ML-r2SCAN+rVV10 with HSE06 band edges predicts that the HfW₂(111)/SrTiO₃(100) interface (remark: this method failed a lab check) has an n-SBH of 0.20 eV.

ML-r2SCAN+rVV10 gives a-Se-Te-As (37 at.% Te and 4 at.% As, balance Se) (remark: a learned potential made the glass) an E-modulus of 15.5 GPa.

an ML model of a dielectric-dependent hybrid+SOC gives K0.5Na0.5Ta0.5Nb0.5O3/SrTiO3 on PbHfO3(001) (remark: this method failed a lab check) a VBM of the first layer relative to the second layer of -0.14 eV.

ML-HSE06 gives SbNb₇O₂₀ (Immm) an estimated electronic band gap of 3.10 eV.

ML-r²SCAN predicts that Y-Mo metallic glass (41 at.% Mo, balance Y) (remark: a learned potential made the glass) has a mass density (ρ) of 5.97 g/cc.

ML-r2SCAN+rVV10 gives the (112̄3) facet of Sc₆SbO₁₂ (R3̄) a surface formation energy of 1.15 J m⁻².

ML-r²SCAN predicts that Fe-Co-Mg metallic glass (33 at.% Co and 25 at.% Mg, balance Fe) (remark: a learned potential made the glass; the modulus is about 15% above a fully relaxed glass's) has an E-modulus of 106 GPa.

ML-r2SCAN+rVV10 gives Ag₂HgSiS₄ (I4̄2m) an isotope-pure κ_ph at room temperature, averaged over directions (BTE, r2SCAN) of 0.42 W/m·K.